ML estimates for materials that may not exist

Co4 Ir4 Ni1 (space group I4/mmm)
functional: ML-DFT-r2SCAN
predicted energy band gap: 0.00 eV

B2O3 (boron oxide) (space group C2/m), (20-1) face, from the bulk band edges
functional: ML-DFT-HSE06
VBM depth below vacuum: 9.46 eV

As3 La14 P15 Y7 (space group Pc)
functional: ML-r2SCAN, quasi-harmonic to first order
r2SCAN-calculated average linear thermal expansivity at room temperature: 9.4 ×10⁻⁶ K⁻¹

YB12 on O-terminated diamond(001)
functional: ML-DFT-r2SCAN
γ_int: -3.54 J/m^2